Predictions of a model fitted to DFT for possibly hypothetical materials (not simulated directly):

compound & symmetry & method & spin splitting of the valence band [meV] \\
\hline
ZnAlNbO5 & P21/c & ML-r²SCAN + SOC & 0.0 \\
Ca4AsBr5 & C2/m & ML-r²SCAN + SOC & 0.0 \\
GePtSe$_3$ & C2/m & ML-r²SCAN + SOC & 0.0 \\
Ga$_2$O$_7$SiSr$_2$ & P2$_1$ & ML-r²SCAN + SOC & 1.2 \\